# Approximate values from a learned model for known or invented materials (not calculations)

With ML-r2SCAN, we obtain for monoclinic Ag4P3Se4 (space group Cc) a low-frequency dielectric constant of 12.5.